These calculated values have been blurred a little, so none is exact

| crystal | symmetry | case | functional | remark | result |
|---|---|---|---|---|---|
| Si3N4 | P63/m | diffusing Pd interstitials [0], β-phase | approximate r2SCAN | - | migration barrier (along [0 0 1]) 0.14 eV |
| quartz (SiO2) | P3221 | C occupying one Si site with Ge substituting for Si as its nearest neighbour | approximate HSE06 | - | binding energy with the Fermi level at mid-gap 0.31 eV |
| hexagonal La2O3 | - | complex of interstitial O and interstitial O | approximate HSE06 | - | binding energy (positive if they attract) (O_i(-2) + O_i(-2) → O_i–O_i(-4)) 0.65 eV |
| β-Ga2O3 | - | S_O substitution next to titanium on the gallium site | approximate HSE06 | - | binding energy of the complex formed via S_O(+2) + Ti_Ga(+1) → S_O–Ti_Ga(+3) -0.54 eV |
| 2H-MoS2 | P63/mmc | complex of a C_S substitution and a F_S substitution | approximate HSE06 | at or just beyond a band edge in HSE06 | (-2/-3) level measured from the valence band maximum 1.53 eV |
| 4H-SiC | - | O-on-C substitution as a nearest neighbour of O at a site normally held by C | approximate HSE06 | - | ε(0/-1) − E_V 2.87 eV |
| wurtzite GaN | - | Cd on Ga's site next to Mn on Ga's site | approximate HSE06 | - | position of the +1/0 level above the VBM 0.75 eV |
| zinc-blende BN | - | Si at a B site beside C at a B site | approximate HSE06 | - | binding energy (positive if they attract) (Fermi level at mid-gap) -0.72 eV |